# Predictions of a model fitted to DFT for materials that may not exist

With ML-HSE06 with spin–orbit coupling, we obtain for In0.6875Ga0.3125As0.1875P0.8125/In0.5Al0.5Sb on GaAs(001) (remark: this method failed a lab check) a VBO (In₀.₆₈₇₅Ga₀.₃₁₂₅As₀.₁₈₇₅P₀.₈₁₂₅ relative to In₀.₅Al₀.₅Sb) of -1.30 eV.
With ML-HSE06 with spin–orbit coupling, we obtain for Zn0.625Mg0.375Se0.75Te0.25/Zn0.5625Cd0.3125Mg0.125Se on InP(001) (remark: this method failed a lab check) a VBO (Zn₀.₆₂₅Mg₀.₃₇₅Se₀.₇₅Te₀.₂₅ relative to Zn₀.₅₆₂₅Cd₀.₃₁₂₅Mg₀.₁₂₅Se) of 0.20 eV.
With ML-HSE06 with spin–orbit coupling, we obtain for the AlSb₀.₂₅As₀.₇₅/In₀.₆₂₅Ga₀.₃₇₅As₀.₅P₀.₅ heterojunction, strained to GaP₀.₂₅Sb₀.₇₅ (001) (remark: this method failed a lab check) a VBO (AlAs₀.₇₅Sb₀.₂₅ relative to In₀.₆₂₅Ga₀.₃₇₅As₀.₅P₀.₅) of -0.02 eV.
Calculations on In0.5Ga0.5As/In0.75Al0.25As on In0.75Al0.25As(001) with ML-HSE06 with spin–orbit coupling (remark: this method failed a lab check) yield a VBO (In₀.₅Ga₀.₅As relative to In₀.₇₅Al₀.₂₅As) of 0.19 eV.
Calculations on GaAs/Hg0.5Zn0.5S on GaAs(001) with ML-HSE06 with spin–orbit coupling (remark: this method failed a lab check) yield a VBO (GaAs relative to Hg₀.₅Zn₀.₅S) of 0.96 eV.
Calculations on In0.6875Al0.25Ga0.0625As/InAs0.1875P0.8125 on In0.3125Ga0.6875As(001) with ML-HSE06 with spin–orbit coupling (remark: this method failed a lab check) yield a VBO (In₀.₆₈₇₅Al₀.₂₅Ga₀.₀₆₂₅As relative to InAs₀.₁₈₇₅P₀.₈₁₂₅) of 0.26 eV.
Calculations on the Ga₀.₃₇₅In₀.₆₂₅As/In₀.₇₅Ga₀.₂₅As₀.₁₂₅P₀.₈₇₅ heterojunction, strained to InP (001) with ML-HSE06 with spin–orbit coupling (remark: this method failed a lab check) yield a VBO (In₀.₆₂₅Ga₀.₃₇₅As relative to In₀.₇₅Ga₀.₂₅As₀.₁₂₅P₀.₈₇₅) of 0.33 eV.
Calculations on the Ga₀.₄₃₇₅Al₀.₅₆₂₅Sb/GaSb₀.₂₅As₀.₇₅ heterojunction, strained to GaAs (110) with ML-HSE06 with spin–orbit coupling (remark: this method failed a lab check) yield a VBO (Al₀.₅₆₂₅Ga₀.₄₃₇₅Sb relative to GaAs₀.₇₅Sb₀.₂₅) of 0.54 eV.
Calculations on the InP₀.₆₂₅As₀.₃₇₅/Al₀.₅In₀.₅P heterojunction, strained to Si₀.₅₃₁₂₅Ge₀.₄₆₈₇₅ (110) with ML-HSE06 with spin–orbit coupling (remark: this method failed a lab check) yield a VBO (InAs₀.₃₇₅P₀.₆₂₅ relative to In₀.₅Al₀.₅P) of 0.79 eV.
With ML-HSE06 with spin–orbit coupling, we obtain for In0.3125Al0.6875P/In0.3125Al0.6875As on Ge(110) (remark: this method failed a lab check) a VBO (In₀.₃₁₂₅Al₀.₆₈₇₅P relative to In₀.₃₁₂₅Al₀.₆₈₇₅As) of -0.62 eV.
With ML-HSE06 with spin–orbit coupling, we obtain for the Zn₀.₇₅Mg₀.₂₅O/Al₀.₈₇₅In₀.₁₂₅N heterojunction, strained to Al₀.₁₈₇₅Ga₀.₈₁₂₅N (0001) (remark: this method failed a lab check) a VBO (Mg₀.₂₅Zn₀.₇₅O relative to In₀.₁₂₅Al₀.₈₇₅N) of 0.35 eV.
Calculations on Hg0.125Zn0.6875Cd0.1875S0.3125Se0.6875/Si on GaAs(001) with ML-HSE06 with spin–orbit coupling (remark: this method failed a lab check) yield a VBO (Hg₀.₁₂₅Zn₀.₆₈₇₅Cd₀.₁₈₇₅S₀.₃₁₂₅Se₀.₆₈₇₅ relative to Si) of -0.72 eV.